Predictions of a model fitted to DFT.

- amorphous SiO₂/HfO₂ gate stack with 75% Ti–25% Po oxide dipole layer: ML-r2SCAN meta-GGA (remark: a learned potential made the glass; this method failed a lab check; the HfO2 is largely crystalline) threshold shift -0.568 V
- amorphous SiO2/HfO2 with an oxide layer of 50% Ce and 50% Ga: ML-r2SCAN meta-GGA (remark: a learned potential made the glass; this method failed a lab check; the HfO2 is largely crystalline) threshold shift -0.279 V
- amorphous SiO₂/HfO₂ gate stack with 75% Zr–25% Pr oxide dipole layer: ML-r2SCAN meta-GGA (remark: a learned potential made the glass; this method failed a lab check; the HfO2 is largely crystalline) threshold shift -0.240 V
- amorphous SiO₂/HfO₂ gate stack with 75% Ga–25% V oxide dipole layer: ML-r2SCAN meta-GGA (remark: a learned potential made the glass; this method failed a lab check; the HfO2 is largely crystalline) threshold shift 0.076 V
- amorphous SiO₂/HfO₂ gate stack with 75% Ho–25% Ta oxide dipole layer: ML-r2SCAN meta-GGA (remark: a learned potential made the glass; this method failed a lab check; the HfO2 is largely crystalline) threshold shift -0.235 V
- amorphous SiO2/HfO2 with an oxide layer of 50% Gd and 50% Lu, at 10.9×10¹⁴ cations/cm²: ML-r2SCAN meta-GGA (remark: a learned potential made the glass; this method failed a lab check; the HfO2 is largely crystalline) threshold shift -0.345 V
- amorphous SiO₂/HfO₂ gate stack with 50% V–50% Y oxide dipole layer: ML-r2SCAN meta-GGA (remark: a learned potential made the glass; this method failed a lab check; the HfO2 is largely crystalline) threshold shift -0.237 V
- amorphous SiO₂/HfO₂ gate stack with 75% Ho–25% C oxide dipole layer: ML-r2SCAN meta-GGA (remark: a learned potential made the glass; this method failed a lab check; the HfO2 is largely crystalline) threshold shift -0.350 V
- amorphous SiO₂/HfO₂ gate stack with 75% Nb–25% Th oxide dipole layer: ML-r2SCAN meta-GGA (remark: a learned potential made the glass; this method failed a lab check; the HfO2 is largely crystalline) threshold shift -0.201 V
- amorphous SiO₂/HfO₂ gate stack with 75% Ac–25% Be oxide dipole layer: ML-r2SCAN meta-GGA (remark: a learned potential made the glass; this method failed a lab check; the HfO2 is largely crystalline) threshold shift -0.493 V
- amorphous SiO2/HfO2 with an oxide layer of 75% Cs and 25% Ra: ML-r2SCAN meta-GGA (remark: a learned potential made the glass; this method failed a lab check; the HfO2 is largely crystalline) threshold shift -2.056 V
- amorphous SiO2/HfO2 with an oxide layer of 50% B and 50% Tl: ML-r2SCAN meta-GGA (remark: a learned potential made the glass; this method failed a lab check; the HfO2 is largely crystalline) threshold shift -0.925 V
- stack with Pb oxide between amorphous SiO₂ and amorphous HfO₂: ML-r2SCAN meta-GGA (remark: a learned potential made the glass; this method failed a lab check; the HfO2 is largely crystalline) threshold shift -0.914 V
- amorphous SiO₂/HfO₂ gate stack with 50% Pa–50% Ti oxide dipole layer: ML-r2SCAN meta-GGA (remark: a learned potential made the glass; this method failed a lab check; the HfO2 is largely crystalline) threshold shift -0.150 V
- amorphous SiO₂/HfO₂ gate stack with 75% B–25% Hg oxide dipole layer: ML-r2SCAN meta-GGA (remark: a learned potential made the glass; this method failed a lab check; the HfO2 is largely crystalline) threshold shift -0.569 V
- amorphous SiO₂/HfO₂ gate stack with 75% Tc–25% In oxide dipole layer: ML-r2SCAN meta-GGA (remark: a learned potential made the glass; this method failed a lab check; the HfO2 is largely crystalline) threshold shift -0.183 V
- amorphous SiO₂/HfO₂ gate stack with 75% Ag–25% Sc oxide dipole layer: ML-r2SCAN meta-GGA (remark: a learned potential made the glass; this method failed a lab check; the HfO2 is largely crystalline) threshold shift -0.853 V
- amorphous SiO2/HfO2 with an oxide layer of 50% Pb and 50% Ti: ML-r2SCAN meta-GGA (remark: a learned potential made the glass; this method failed a lab check; the HfO2 is largely crystalline) threshold shift -0.487 V
- a-SiO₂/(Ba,Zr)Ox/a-HfO₂ (interlayer with Ba:Zr = 50:50 and 3.6×10¹⁴ cations cm⁻²): ML-r2SCAN meta-GGA (remark: a learned potential made the glass; this method failed a lab check; the HfO2 is largely crystalline) threshold shift -0.860 V
- stack with Tl oxide between amorphous SiO₂ and amorphous HfO₂: ML-r2SCAN meta-GGA (remark: a learned potential made the glass; this method failed a lab check; the HfO2 is largely crystalline) threshold shift -1.157 V
- amorphous SiO₂/HfO₂ gate stack with 75% Gd–25% Ho oxide dipole layer: ML-r2SCAN meta-GGA (remark: a learned potential made the glass; this method failed a lab check; the HfO2 is largely crystalline) threshold shift -0.419 V
- amorphous SiO2/HfO2 with an oxide layer of 50% Y and 50% Ho: ML-r2SCAN meta-GGA (remark: a learned potential made the glass; this method failed a lab check; the HfO2 is largely crystalline) threshold shift -0.364 V
- amorphous SiO2/HfO2 with an oxide layer of 50% Ba and 50% W: ML-r2SCAN meta-GGA (remark: a learned potential made the glass; this method failed a lab check; the HfO2 is largely crystalline) threshold shift -0.815 V
- amorphous SiO2/HfO2 with an oxide layer of 75% U and 25% B: ML-r2SCAN meta-GGA (remark: a learned potential made the glass; this method failed a lab check; the HfO2 is largely crystalline) threshold shift -0.277 V